formula, space group, method, remark, result
"Si1−xGex (x = 0.90625)/GaSb heterojunction, pseudomorphic on InAs(001)", -, ML-HSE06 with spin–orbit coupling, this method failed a lab check, band offset CBM(GaSb) − CBM(Si0.09375Ge0.90625) 0.8 eV
orthorhombic Al1 As1 S1 Zn1, "Pmm2, No. 25", ML-DFT (r2SCAN), -, estimated energy gap 1.4 eV
tetragonal ordered Rb0.5Cs0.5I, "P4/mmm, No. 123", ML-r2SCAN+rVV10, -, conduction-band effective mass 0.3 m_e
V(110) on TiO2-ended SrTiO3(001) (cubic perovskite structure), -, ML-r2SCAN+rVV10 with HSE06 band edges, -, barrier height ΦBn 0.0 eV
tetragonal MoO2(100) on tetragonal MnIr(110), -, ML-r2SCAN+rVV10, this method failed a lab check, ideal work of separation (W_sep) 2.2 J/m2
amorphous Si0.6Co0.4O1.6 on GaAs, -, ML-r2SCAN with hybrid band edges, a learned potential made the glass; this method failed a lab check, band offset CBM(Si0.6Co0.4O1.6) − CBM(GaAs) 2.6 eV
hexagonal Cu1 Ni1 Pd9 Se6 Si3, "P-6m2, No. 187", ML-DFT (r2SCAN), -, elastic shear modulus 30 GPa
"hexagonal NbN(10-10) on orthorhombic Bi2GeO5(110), lattice match 2", -, ML-r2SCAN+rVV10, this method failed a lab check, ideal work of separation (W_sep) 0.6 J/m2